Predictions of a model fitted to DFT for possibly hypothetical materials

MgHfCaO₄ (R3̄m, #166), neutral Hf vacancy, under hafnium-rich conditions by ML-r²SCAN => defect formation energy 15.69 eV
Ti2Se3S3 (P-1), neutral S vacancy, S-rich by ML-r2SCAN+rVV10 => defect formation energy 0.85 eV
Be₂₇PoS₂₆ (P3m1, #156), neutral S vacancy, under sulfur-rich conditions by ML-r2SCANh => defect formation energy 4.84 eV
Hf₈GeSi₇ (P1̄, #2), neutral Ge vacancy, under germanium-rich conditions by ML-r²SCAN => defect formation energy 2.53 eV
Th₃Se₂ (I4/mmm, #139), neutral Se vacancy, under selenium-rich conditions by ML-r2SCAN+rVV10 => defect formation energy 4.45 eV
IrV (Pmma, #51), neutral Ir vacancy, under iridium-rich conditions by ML-r²SCAN => defect formation energy 3.38 eV
MoGeS (P2₁/c, #14), neutral Ge vacancy, under germanium-rich conditions by ML-r2SCAN+rVV10 => defect formation energy 1.74 eV
RuMn₂Te₆ (P3̄1m, #162), neutral Mn vacancy, under manganese-rich conditions by ML-r²SCAN => defect formation energy 2.11 eV
Ga2HfTaN5 (P63mc), neutral N vacancy, N-rich by ML-r²SCAN => defect formation energy 1.97 eV
SnCuY (P6₃/mmc, #194), neutral Cu vacancy, under copper-rich conditions by ML-r²SCAN => defect formation energy 0.51 eV
Pb3Bi4Te6 (R-3m), neutral Bi vacancy, Bi-rich by ML-r2SCAN+rVV10 => defect formation energy 0.74 eV
Ru₆YGe₆ (P6/mmm, #191), neutral Ge vacancy, under germanium-rich conditions by ML-r²SCAN => defect formation energy 2.12 eV
Rh6RuTe8 (P-3m1), neutral Ru vacancy, Ru-rich by ML-r²SCAN => defect formation energy -0.12 eV
C₂₀H₂₄MgN₁₈O₈ (P1̄, #2), neutral H vacancy, under hydrogen-rich conditions by ML-r2SCAN+rVV10 => defect formation energy 1.95 eV
ReN₃ (Pmmn, #59), neutral N vacancy, under nitrogen-rich conditions by ML-r²SCAN => defect formation energy 0.19 eV
ZnCN2 (R-3), neutral Zn vacancy, Zn-rich by ML-r²SCAN => defect formation energy 4.31 eV